Estimated by a model fitted to DFT

With ML-HSE06, we obtain for the Ta_Ga-V_As pair in zinc-blende GaAs a binding energy (positive if they attract) (between neutral defects) of 1.53 eV. With ML-HSE06, we obtain for the Re-on-Zr substitution directly beside substitutional Sn on the Zr site in monoclinic ZrO2 a binding energy (positive if they attract) (Re_Zr(+1) + Sn_Zr(0) → Re_Zr–Sn_Zr(+1)) of 0.13 eV. With ML-estimated HSE06, we obtain for a complex of a Co atom at an interstitial site and an extra, interstitial N atom in Hf0.5Zr0.5O2 in hafnia's polar orthorhombic form, with Hf and Zr in alternate (001) planes (remark: shallow levels aren't counted) a transition level above valence band (+4/+3) of 1.56 eV. With ML-predicted HSE06, we obtain for a single Sc atom replacing Ga adjacent to the Ca-on-Ga substitution in hexagonal GaN a binding energy (positive if they attract) (Ca_Ga(0) + Sc_Ga(0) → Ca_Ga–Sc_Ga(0)) of 0.03 eV.